Estimated by a model fitted to DFT

4H-SiC [P63mc], F on C's site next to O on Si's site by ML-estimated hybrid DFT (HSE06) => pair binding energy (isolated defects minus complex) for neutral defects 3.73 eV